1L-HfSe2 contacted by Bi(01-12) by ML-r2SCAN+rVV10 with HSE06 band edges (remark: this method failed a lab check) → Schottky barrier to the conduction band 0.2 eV
1L-HfSe2 contacted by Ir(111) by ML-r2SCAN+rVV10 with HSE06 band edges (remark: this method failed a lab check) → Schottky barrier to the conduction band 0.4 eV
1L-BiOBr contacted by Ni(111) by ML-r2SCAN+rVV10 with HSE06 band edges (remark: this method failed a lab check) → Schottky barrier to the conduction band -0.5 eV
1L-MoTe2 contacted by TaS2 by ML-r2SCAN+rVV10 with HSE06 band edges (remark: this method failed a lab check) → Schottky barrier to the conduction band 1.4 eV
1L-GaSe contacted by Ta2Se by ML-r2SCAN+rVV10 with HSE06 band edges (remark: this method failed a lab check) → Schottky barrier to the conduction band 0.5 eV
1L-TiS3 contacted by ZrTe2 by ML-r2SCAN+rVV10 with HSE06 band edges (remark: this method failed a lab check) → Schottky barrier to the conduction band 0.4 eV
monolayer SnSe2 on Pt(100) by ML-r2SCAN+rVV10 with HSE06 band edges (remark: this method failed a lab check) → Schottky barrier to the conduction band 0.2 eV
1L-WSSe (S side down) contacted by Cu(111) by ML-r2SCAN+rVV10 with HSE06 band edges (remark: this method failed a lab check) → Schottky barrier to the conduction band 0.4 eV